At the ML-r2SCAN level, Cl in Au at 450 K shows a free energy of segregation to grain boundaries of -0.56 eV.

According to ML-r2SCAN, Mn in the Ag matrix (T = 900 K) has a free energy of segregation to grain boundaries of -0.01 eV.

At the ML-r2SCAN level, F in the Al matrix (T = 700 K) shows a free energy of segregation to grain boundaries of -0.74 eV.

At the ML-r2SCAN level, Be in the Al matrix (T = 650 K) shows a free energy of segregation to grain boundaries of -0.37 eV.

According to ML-r2SCAN, Mn in hcp Co at 600 K has a free energy of segregation to grain boundaries of -0.22 eV.

According to ML-r2SCAN, Tl in the Mo matrix (T = 600 K) has a free energy of segregation to grain boundaries of -1.36 eV.

At the ML-r2SCAN level, Nb in the W matrix (T = 800 K) shows a free energy of segregation to grain boundaries of -0.30 eV.

According to ML-r2SCAN, N in the Au matrix (T = 750 K) has a free energy of segregation to grain boundaries of -0.31 eV.

At the ML-r2SCAN level, Ge solute in hcp Co at 450 K shows a free energy of segregation to grain boundaries of -0.30 eV.

At the ML-r2SCAN level, Ti in Pd at 850 K shows a free energy of segregation to grain boundaries of 0.00 eV.

According to ML-r2SCAN, I in the Ru matrix (T = 550 K) has a free energy of segregation to grain boundaries of -1.45 eV.

At the ML-r2SCAN level, B in the Au matrix (T = 800 K) shows a free energy of segregation to grain boundaries of -0.22 eV.

According to ML-r2SCAN, As solute in hcp Co at 600 K has a free energy of segregation to grain boundaries of -0.50 eV.

According to ML-r2SCAN, Te in the Pt matrix (T = 600 K) has a free energy of segregation to grain boundaries of -0.75 eV.

According to ML-r2SCAN, Pd in the Al matrix (T = 500 K) has a free energy of segregation to grain boundaries of -0.38 eV.

At the ML-r2SCAN level, Ba in Co at 550 K shows a free energy of segregation to grain boundaries of -2.21 eV.